# Estimates from a network trained on simulations for possibly hypothetical materials (not first-principles results)

the largely disordered Y3Tl/HfO2 interface was studied in ML-DFT-r2SCAN (remark: a learned potential made the glass; this method failed a lab check), where its effective work function (EWF) equals 3.33 eV.